Machine-learning estimates (not simulated directly).

We ran ML-r2SCAN on O3Ru4P4 (Immm) and found that its cohesive energy Ec is 5.29 eV atom⁻¹. We ran ML-r2SCAN+rVV10 on K4TiGa2Re4Si7Ge8 (Fdd2) and found that its cohesive energy Ec is 4.51 eV atom⁻¹. We ran ML-r2SCAN on Ni₃CoLaRaP₄ (P3̄m1) and found that its cohesive energy Ec is 4.70 eV atom⁻¹. When Sn₄FeIn₃Sc₄Te₄ (Cc) is calculated with ML-r2SCAN+rVV10, the cohesive energy Ec is 3.98 eV atom⁻¹. We ran ML-r2SCAN on HfLiRbTeO₆ (R3) and found that its cohesive energy Ec is 5.02 eV atom⁻¹. When NbPd12Sn3 (I4/m) is calculated with ML-r2SCAN, the cohesive energy Ec is 4.55 eV atom⁻¹. We ran ML-r2SCAN on PtPd3 (P-6m2) and found that its cohesive energy Ec is 4.46 eV atom⁻¹. We ran ML-r2SCAN+rVV10 on OsAs₂₀Te₂ (P3̄m1) and found that its cohesive energy Ec is 3.20 eV atom⁻¹.